This document contains no calculations or measurements, only machine-learned estimates of what each named method would give. Some random noise has been added.

Within the ML-predicted HSE06 approximation, the complex binding energy (neutral pair from neutral constituents, positive means attraction) for a Cd-on-Ga substitution next to a Mg-on-Ga substitution in gallium phosphide (GaP) takes the value 0.7 eV.
The ML-predicted HSE06 functional places the association energy for neutral pair from neutral constituents (> 0 is attractive) for Ge on Sr's site next to interstitial Cl in tetragonal SrTiO3 (I4/mcm) at 4.5 eV.
The binding energy (positive if they attract) (between neutral defects) that ML-predicted HSE06 assigns to Au_i-Cr_i in zinc-blende gallium arsenide (#216) is 0.7 eV.
For the strontium–aluminum complex (Sr_Sc–Al_i) in cubic Sc2O3 (Ia-3), the binding energy (positive if they attract) (between neutral defects) expected from ML-predicted HSE06 is 5.70 eV.
If ML-predicted HSE06 is used for the vacancy-Pt pair (Vac$_{\mathrm{Ca}}$–Pt$_{\mathrm{i}}$) in calcium difluoride (Fm-3m, No. 225), the resulting pairing energy (energy cost of separating the pair) for neutral defects is about 9.7 eV.
Checked the ML-predicted HSE06 E_bind (neutral defects, positive = bound) for the Co_Sn–Sc_i pair in tetragonal SnO and got about 1.8 eV.
The ML-predicted HSE06 functional places the pair binding energy for neutral pair from neutral constituents (positive if bound) for a complex of Ru at an interstitial site and vanadium at an interstitial site in rutile tin(IV) oxide (P4_2/mnm, tetragonal) at -0.1 eV.
This section concerns the Au–Bi complex (AuSi–BiO) in alpha-quartz silicon dioxide, whose binding energy Eb (neutral pair from neutral constituents, positive = bound) in ML-predicted HSE06 is 5.54 eV.
